Output of a DFT surrogate (not simulated directly)

[ML-r2SCAN shifted to the HSE06 gap] Nb6Cu8O27F (space group P1): index of refraction at 589 nm = 3.29
[ML-r2SCAN shifted to the HSE06 gap] WUO6 (space group P21/c): index of refraction at 589 nm = 2.18
[ML-r2SCAN+rVV10 shifted to the HSE06 gap] C6H8RaO10S2 (space group P-1): index of refraction at 589 nm = 1.73
[ML-r2SCAN+rVV10 shifted to the HSE06 gap] BaSb2S4 (space group P1): index of refraction at 589 nm = 2.97
[ML-r2SCAN shifted to the HSE06 gap] strontium hexafluorogermanate (space group C2/c): index of refraction at 589 nm = 1.45
[ML-r2SCAN shifted to the HSE06 gap] Sc3SbO7 (space group C2221): index of refraction at 589 nm = 2.02
[ML-r2SCAN+rVV10 shifted to the HSE06 gap] PtRb2BrCl3 (space group Amm2): index of refraction at 589 nm = 1.76
[ML-r2SCAN shifted to the HSE06 gap] MoLi3N3 (space group Cmcm): index of refraction at 589 nm = 2.82
[ML-r2SCAN+rVV10 shifted to the HSE06 gap] Bi8Au8Se3S21Br8 (space group C2/c): index of refraction at 589 nm = 3.27
[ML-r2SCAN+rVV10 shifted to the HSE06 gap] K6SF4 (space group R-3c): index of refraction at 589 nm = 1.59
[ML-r2SCAN shifted to the HSE06 gap] NiCr3O12 (space group P-3): index of refraction at 589 nm = 2.59
[ML-r2SCAN+U shifted to the HSE06 gap] BaVF5 (space group P42/ncm): index of refraction at 589 nm = 1.53
[an ML model of an independent-particle absorption spectrum (r2SCAN+rVV10, shifted to HSE06's gap)] PrBa2PS2 (space group I4/mmm): index of refraction at 589 nm = 2.70
[ML-r2SCAN+U+rVV10 shifted to the HSE06 gap] TlCaCeBr6 (space group P-31c): index of refraction at 589 nm = 1.77
[ML-r2SCAN+U shifted to the HSE06 gap] CaSc2ZnFe2Sb4O20 (space group P-1): index of refraction at 589 nm = 2.42
[ML-r2SCAN+rVV10 shifted to the HSE06 gap] Sn2MnBr6 (space group C2/m): index of refraction at 589 nm = 2.38